Estimated by a model fitted to DFT

monoclinic HfO2 (space group P21/c), Sc on Hf's site next to Ta on Hf's site; estimated HSE06 hybrid DFT; association energy (Sc_Hf^{-} + Ta_Hf^{0} -> (Sc_Hf-Ta_Hf)^{-}, > 0 is attractive) 0.06 eV